Values estimated by a neural network for real and hypothetical materials (not simulated directly).

formula & theory & remark & valence-band offset (first layer minus the second layer) [eV] \\
\hline
SrSnO$_3$/SrSn$_{0.75}$Zr$_{0.25}$O$_3$, pseudomorphic on Ba$_{0.5}$Sr$_{0.5}$TiO$_3$(001) & an ML model of a dielectric-dependent hybrid+SOC & this method failed a lab check & -0.03 \\
BaSnO3/KNbO3 on BiScO3(001) & an ML model of a dielectric-dependent hybrid+SOC & this method failed a lab check & -0.65 \\
Pb$_{0.5}$Sr$_{0.5}$HfO$_3$/Sr$_{0.5}$Ba$_{0.5}$TiO$_3$, pseudomorphic on PbHf$_{0.75}$Ti$_{0.25}$O$_3$(001) & an ML model of a dielectric-dependent hybrid+SOC & this method failed a lab check & 0.43 \\
Ca$_{0.5}$Pb$_{0.5}$Sn$_{0.75}$Ti$_{0.25}$O$_3$/AgTaO$_3$, pseudomorphic on KTa$_{0.5}$Nb$_{0.5}$O$_3$(001) & an ML model of a dielectric-dependent hybrid+SOC & this method failed a lab check & 0.31 \\
NaSbO3/SrHfO3 on KTa0.5Nb0.5O3(001) & an ML model of a dielectric-dependent hybrid+SOC & this method failed a lab check & -0.26 \\
Ba0.5Sr0.5TiO3/BaSn0.5Ge0.5O3 on Ba0.5Pb0.5TiO3(001) & an ML model of a dielectric-dependent hybrid+SOC & this method failed a lab check & 0.41 \\
YInO3/BaSnO3 on PbHfO3(001) & an ML model of a dielectric-dependent hybrid+SOC & this method failed a lab check & 0.62 \\
PbZrO$_3$/KTaO$_3$, pseudomorphic on BaSn$_{0.5}$Ti$_{0.5}$O$_3$(001) & an ML model of a dielectric-dependent hybrid+SOC & this method failed a lab check & 0.83 \\
LaIn$_{0.75}$Sc$_{0.25}$O$_3$/PbSnO$_3$, pseudomorphic on KTaO$_3$(001) & an ML model of a dielectric-dependent hybrid+SOC & this method failed a lab check & -0.36 \\
Ca$_{0.5}$Ba$_{0.5}$HfO$_3$/BaTi$_{0.25}$Zr$_{0.75}$O$_3$, pseudomorphic on LaScO$_3$(001) & an ML model of a dielectric-dependent hybrid+SOC & this method failed a lab check & -0.26 \\
SrSnO$_3$/SrSnO$_3$, pseudomorphic on K$_{0.5}$Na$_{0.5}$Nb$_{0.5}$Sb$_{0.5}$O$_3$(001) & an ML model of a dielectric-dependent hybrid+SOC & this method failed a lab check & 0.02 \\
SrSn$_{0.25}$Zr$_{0.75}$O$_3$/SrSnO$_3$, pseudomorphic on NdScO$_3$(001) & an ML model of a dielectric-dependent hybrid+SOC & this method failed a lab check & 0.08 \\
Pb$_{0.5}$Ca$_{0.5}$SnO$_3$/SrSn$_{0.5}$Zr$_{0.5}$O$_3$, pseudomorphic on SrZrO$_3$(001) & an ML model of a dielectric-dependent hybrid+SOC & this method failed a lab check & 1.18 \\
β-Al$_{0.25}$In$_{0.5}$Ga$_{1.25}$O$_3$/β-AlGa$_{0.75}$In$_{0.25}$O$_3$, pseudomorphic on β-Al$_{0.25}$Ga$_{1.75}$O$_3$(−201) & an ML model of a dielectric-dependent hybrid+SOC & this method failed a lab check & 0.45 \\
PbTiO$_3$/BiInO$_3$, pseudomorphic on YIn$_{0.75}$Lu$_{0.25}$O$_3$(001) & an ML model of a dielectric-dependent hybrid+SOC & this method failed a lab check & 0.28 \\
β-AlGa$_{0.75}$In$_{0.25}$O$_3$/β-Al$_{0.5}$In$_{0.25}$Ga$_{1.25}$O$_3$, pseudomorphic on β-Al$_{0.25}$Ga$_{1.75}$O$_3$(−201) & an ML model of a dielectric-dependent hybrid+SOC & this method failed a lab check & -0.21 \\
β-Al$_{1.25}$In$_{0.25}$Ga$_{0.5}$O$_3$/β-Al$_{0.5}$In$_{0.25}$Ga$_{1.25}$O$_3$, pseudomorphic on β-Ga$_2$O$_3$(001) & an ML model of a dielectric-dependent hybrid+SOC & this method failed a lab check & -0.28 \\
β-Al$_{0.75}$In$_{0.5}$Ga$_{0.75}$O$_3$/β-AlGa$_{0.75}$In$_{0.25}$O$_3$, pseudomorphic on β-Al$_{0.25}$Ga$_{1.75}$O$_3$(001) & an ML model of a dielectric-dependent hybrid+SOC & this method failed a lab check & 0.27 \\
PbSn$_{0.25}$Hf$_{0.75}$O$_3$/AgSb$_{0.75}$Ta$_{0.25}$O$_3$, pseudomorphic on PrScO$_3$(001) & an ML model of a dielectric-dependent hybrid+SOC & this method failed a lab check & 0.23 \\
Pb$_{0.5}$Ca$_{0.5}$HfO$_3$/SrSnO$_3$, pseudomorphic on Sr$_{0.5}$Pb$_{0.5}$HfO$_3$(001) & an ML model of a dielectric-dependent hybrid+SOC & this method failed a lab check & 1.58 \\
PbSn$_{0.25}$Hf$_{0.75}$O$_3$/AgTaO$_3$, pseudomorphic on SrHf$_{0.5}$Ge$_{0.5}$O$_3$(001) & an ML model of a dielectric-dependent hybrid+SOC & this method failed a lab check & 0.19 \\
β-Al$_{0.75}$In$_{0.5}$Ga$_{0.75}$O$_3$/β-Ga$_2$O$_3$, pseudomorphic on β-Al$_{0.75}$In$_{0.25}$GaO$_3$(010) & an ML model of a dielectric-dependent hybrid+SOC & this method failed a lab check & 0.06 \\
BaSnO3/AgNbO3 on SrTiO3(001) & an ML model of a dielectric-dependent hybrid+SOC & this method failed a lab check & -1.38 \\
NaTaO$_3$/KNbO$_3$, pseudomorphic on SrTiO$_3$(001) & an ML model of a dielectric-dependent hybrid+SOC & this method failed a lab check & -0.31 \\
β-AlGa$_{0.5}$In$_{0.5}$O$_3$/β-Ga$_{0.5}$Al$_{1.5}$O$_3$, pseudomorphic on β-Ga$_2$O$_3$(001) & an ML model of a dielectric-dependent hybrid+SOC & this method failed a lab check & 0.35 \\
SrGeO$_3$/CaSnO$_3$, pseudomorphic on NaNbO$_3$(001) & an ML model of a dielectric-dependent hybrid+SOC & this method failed a lab check & 0.77 \\
β-AlGaO3/β-In0.25Ga1.75O3 on β-Al0.75Ga1.25O3(−201) & an ML model of a dielectric-dependent hybrid+SOC & this method failed a lab check & -0.39 \\
LaSc$_{0.25}$Ga$_{0.75}$O$_3$/PbTi$_{0.75}$Hf$_{0.25}$O$_3$, pseudomorphic on PrScO$_3$(001) & an ML model of a dielectric-dependent hybrid+SOC & this method failed a lab check & -1.01 \\
β-In$_2$O$_3$/β-In$_{0.25}$Al$_{0.75}$GaO$_3$, pseudomorphic on β-Al$_{1.5}$Ga$_{0.5}$O$_3$(010) & an ML model of a dielectric-dependent hybrid+SOC & this method failed a lab check & 0.19 \\
β-Al$_{0.5}$In$_{0.25}$Ga$_{1.25}$O$_3$/β-AlGa$_{0.5}$In$_{0.5}$O$_3$, pseudomorphic on β-Ga$_2$O$_3$(−201) & an ML model of a dielectric-dependent hybrid+SOC & this method failed a lab check & -0.08 \\
SrSnO$_3$/Na$_{0.5}$K$_{0.5}$TaO$_3$, pseudomorphic on LaInO$_3$(001) & an ML model of a dielectric-dependent hybrid+SOC & this method failed a lab check & -0.54 \\
β-Ga$_{1.5}$In$_{0.5}$O$_3$/β-Ga$_2$O$_3$, pseudomorphic on β-Al$_{1.25}$Ga$_{0.75}$O$_3$(010) & an ML model of a dielectric-dependent hybrid+SOC & this method failed a lab check & 0.13 \\